Machine-learning estimates, not calculations

| compound | theory | remark | work of separation [J m⁻²] |
|---|---|---|---|
| Fm-3m Cu(100) on P43212 SiO2(001) | surrogate r2SCAN+rVV10 | this method failed a lab check: work of separation | 1.88 |